Al4HfIn3Mg8 in #221 | ML-r2SCAN, quasi-harmonic to first order | mean linear thermal expansion coefficient at 300 K from r2SCAN: 18.2 ×10⁻⁶ K⁻¹
GaYZr2 in #63 | ML-r2SCAN, quasi-harmonic to first order | mean linear thermal expansion coefficient at 300 K from r2SCAN: 9.2 ×10⁻⁶ K⁻¹